These calculated values have been blurred a little, so none is exact

| Compound | Symmetry | Case | Functional | Binding energy (positive if they attract) (Fermi level at the conduction band's bottom) [eV] |
|---|---|---|---|---|
| HfO2 | Pca21 | complex of the Si-on-Hf substitution and the Si_Hf substitutional defect at nearest-neighbour separation | approximate HSE06 | -0.22 |